Machine-learning estimates, not calculations

According to ML-estimated r2SCAN+rVV10, Fm3̄m LaSe(100)/Fm3̄m SrSe(100) (remark: this method failed a lab check: work of separation) has an ideal work of separation of 1.2 J m-2.
According to ML-estimated r2SCAN+rVV10, I4/mmm Pt₂Si(101)/I4/mmm Ba₂SnO₄(001) (remark: this method failed a lab check: work of separation) has an ideal work of separation of 0.8 J m-2.
At the ML-estimated r2SCAN+rVV10 level, Pnnm RuSb₂(010)/P3̄m1 ZrS₂(0001) shows an ideal work of separation of 0.3 J m-2.
According to ML-estimated r2SCAN+rVV10, Pm-3m PdCu3(100) on Pbam Ru5Si3(010) has an ideal work of separation of 3.7 J m-2.
According to ML-estimated r2SCAN+rVV10, Fd3̄m NdMg₂(111)/P6₃/mmc Ta₃AlC₂(0001) has an ideal work of separation of 3.2 J m-2.
According to ML-estimated r2SCAN+rVV10, I4/mcm Fe₂B(001)/I4/mcm Nb₅Si₃(100) has an ideal work of separation of 4.4 J m-2.
According to ML-estimated r2SCAN+rVV10, K-terminated KMgF₃(001) (cubic perovskite structure) with an Ag(001) overlayer (remark: this method failed a lab check: a work of adhesion's change between two substrates) has an ideal work of separation of 0.3 J m-2.
According to ML-estimated r2SCAN+rVV10, P6₃/mmc Ti₂GaC(0001)/I4̄2d CuGaS₂(101) (remark: this method failed a lab check: work of separation) has an ideal work of separation of 3.3 J m-2.
According to ML-estimated r2SCAN+rVV10, Cmcm ZrSi2(021) on Pnnm Zr2Se(100) has an ideal work of separation of 2.1 J m-2.
According to ML-estimated r2SCAN+rVV10, Cmc2₁ BaZnF₄(010)/Fm3̄m MgO(100) has an ideal work of separation of 0.4 J m-2.
At the ML-estimated r2SCAN+rVV10 level, Fdd2 Sr₃As₄(010)/C2/m Ga₂O₃(100) shows an ideal work of separation of 0.6 J m-2.
According to ML-estimated r2SCAN+rVV10, P4/mmm SrNb₄O₆(001)/Fm3̄m LuS(100) has an ideal work of separation of 1.6 J m-2.
At the ML-estimated r2SCAN+rVV10 level, R3̄c AlF₃(011̄2)/R3̄c GaF₃(101̄4) shows an ideal work of separation of 1.1 J m-2.
At the ML-estimated r2SCAN+rVV10 level, R3̄m Bi(0001)/I4/m Ga₂Te₅(101) (remark: this method failed a lab check: work of separation) shows an ideal work of separation of 0.3 J m-2.
According to ML-estimated r2SCAN+rVV10, Pm3̄m TiRe(111)/Pm3̄m Pd₃Sn(111) has an ideal work of separation of 3.7 J m-2.
At the ML-estimated r2SCAN+rVV10 level, R3̄m BaNiF₆(112̄0)/Fm3̄m PbF₂(111) shows an ideal work of separation of 0.6 J m-2.
At the ML-estimated r2SCAN+rVV10 level, C2/m TaTe₂(201̄)/P6₃/mmc Cr₂AlC(0001) shows an ideal work of separation of 1.9 J m-2.
At the ML-estimated r2SCAN+rVV10 level, P6/mmm NbB₂(101̄1)/Fm3̄m CoSi₂(111) shows an ideal work of separation of 2.6 J m-2.
According to ML-estimated r2SCAN+rVV10, Fd-3m NdMg2(111) on Pnnm InS(101) (remark: this method failed a lab check: work of separation) has an ideal work of separation of 2.2 J m-2.
At the ML-estimated r2SCAN+rVV10 level, ScB₂(101̄1) (aluminium diboride structure) with an Ag(111) overlayer (remark: this method has passed no lab check, and failed one on pairs that react) shows an ideal work of separation of 2 J m-2.
At the ML-estimated r2SCAN+rVV10 level, P6₃/mmc Nb₂GaC(0001)/Fm3̄m ZrN(100) shows an ideal work of separation of 2.6 J m-2.
At the ML-estimated r2SCAN+rVV10 level, P6₃/mmc AlTi₄N₃(0001)/P4₂/mnm IrO₂(110) shows an ideal work of separation of 5.7 J m-2.
According to ML-estimated r2SCAN+rVV10, Fm-3m HfC(100) on P63/mmc Tm(0001) has an ideal work of separation of 2.7 J m-2.
According to ML-estimated r2SCAN+rVV10, Pm3̄m BaNbO₃(100)/Pm3̄m ScPd₃(100) has an ideal work of separation of 2.5 J m-2.